Approximate values: calculated results with some random noise added.

The segregation energy from bulk Si0.5Ge0.5 that approximate DFT-HSE06 assigns to substitutional In on Ge or Si sites at the Si0.5Ge0.5/Si(001) interface (1.69×10¹⁴ per cm²) (remark: the alloy is an ordered stand-in) is about 0.0 eV.
For Ga substituting for Al or In at the In0.5Al0.5As/InP(001) interface (0.72×10¹⁴ per cm²), the approximate DFT-r2SCAN segregation energy from bulk In0.5Al0.5As is -0.05 eV.
Using approximate DFT-r2SCAN, we find that the segregation energy from bulk AlN for S replacing N at the interface between AlN and the GaN(0001) substrate (2.85×10¹⁴ per cm²) is about -0.65 eV.
For the segregation energy from bulk Si0.5Ge0.5 of Zn in place of Ge or Si at the interface of Si0.5Ge0.5 on Ge(001) (1.55×10¹⁴ per cm²) (remark: the alloy is an ordered stand-in), approximate DFT-HSE06 yields about -0.48 eV.
System: Sc substituting for Al or Ga at the AlN/GaN(0001) interface (0.71×10¹⁴ per cm²); functional: approximate DFT-r2SCAN; segregation energy from bulk AlN: about -0.1 eV.
For the ΔE_seg (bulk Si → interface) for Se_Ge or Se_Si at the Ge/Si(110) interface (1.59×10¹⁴ per cm²), the approximate DFT-HSE06 value is about -0.1 eV.
We report the approximate DFT-r2SCAN segregation energy from bulk GaAs for interstitial fluorine at the interface of GaAs grown on (001)-oriented germanium (1.55×10¹⁴ per cm²) as -0.22 eV.
Density functional theory with approximate DFT-HSE06 puts the segregation energy from bulk In0.5Ga0.5As for interstitial Cl at the In0.5Ga0.5As/InP(001) interface (1.43×10¹⁴ per cm²) (remark: a nearly equal site gives another shift) at 0.14 eV.
The segregation energy from bulk In0.5Ga0.5As obtained with approximate DFT-r2SCAN for Cd substituting for Ga or In at the In0.5Ga0.5As/InP(001) interface (0.72×10¹⁴ per cm²) is 0.06 eV.
Note that the approximate DFT-r2SCAN ΔE_seg (bulk Si → interface) for Bi substituting for Ge or Si at the Si/Si0.75Ge0.25(001) interface (1.66×10¹⁴ per cm²) (remark: the alloy is an ordered stand-in) is -0.04 eV.
Density functional theory with approximate DFT-r2SCAN puts the ΔE_seg (bulk Si → interface) for substitutional Pb on Ge or Si sites at the Si0.75Ge0.25/Si(001) interface (0.84×10¹⁴ per cm²) (remark: the alloy is an ordered stand-in) at -0.14 eV.
In the approximate DFT-r2SCAN description of the Ge/Si0.25Ge0.75(001) heterojunction with O incorporated interstitially at the interface (1.59×10¹⁴ per cm²) (remark: the alloy is an ordered stand-in), the ΔE_seg (bulk Ge → interface) is -1.9 eV.
Result for interstitial Cl at the AlN/GaN(0001) interface (2.85×10¹⁴ per cm²), approximate DFT-HSE06 level, segregation energy from bulk AlN: -0.37 eV.
